A fitted model's guesses for materials that may not exist

[ML-r²SCAN+rVV10] TaN(100)/ML PdSe₂ contact: unrelaxed separation energy per unit area = 3.73 J/m^2
[ML-r²SCAN+rVV10] Cu(100)/ML SnO contact: unrelaxed separation energy per unit area = 1.24 J/m^2